Predictions of a model fitted to DFT for real and hypothetical materials (not calculations)

Crystal & Theory & Remark & Result \\
\hline
CuAl5S8 thiospinel & ML-r2SCAN and r2SCAN+rVV10 & - & electronic permittivity 6.12 \\
Ca(001) coating on ZrO2-terminated BaZrO3(001) & ML-r2SCAN+rVV10 & this method failed a lab check & work of separation 1.27 J/m² \\